Surrogate-model predictions

* monoclinic HfO$_{2}$, $\mathrm{N_{O}}$-$\mathrm{N_{O}}$ associate: surrogate HSE06 association energy (energy cost of separating the pair) for $\mathrm{N_{O}}$ (q = -1) + $\mathrm{N_{O}}$ (q = +2) → ($\mathrm{N_{O}}$–$\mathrm{N_{O}}$) (q = +1) 2.34 eV
* 4H-SiC in P6$_{3}$mc, $\mathrm{F_{Si}}$-$\mathrm{Mo_{Si}}$ associate: surrogate HSE06 association energy (energy cost of separating the pair) for $\mathrm{F_{Si}}$ (q = -1) + $\mathrm{Mo_{Si}}$ (q = -1) → ($\mathrm{F_{Si}}$–$\mathrm{Mo_{Si}}$) (q = -2) 1.25 eV